Pd in Ta at 400 K was studied in ML-DFT (r2SCAN), where its free energy of segregation to grain boundaries equals -0.6 eV. Within ML-DFT (r2SCAN), Li3Gd4Lu3Si3S18 (R-3m) is found to have a shear modulus of 24 GPa. Within ML-r2SCAN+rVV10, Pd(111) on Pd2Si(0001) (Fe2P structure) (remark: this method failed a lab check) is found to have a work of separation of 3.4 J/m². I4/mmm Sr4As2O(101) grown on Pmc2_1 ScAlN2(110) [wurtzite (10-10)] was studied in ML-r2SCAN+rVV10 with HSE06 band edges, where its valence offset (film less substrate) equals 1.6 eV.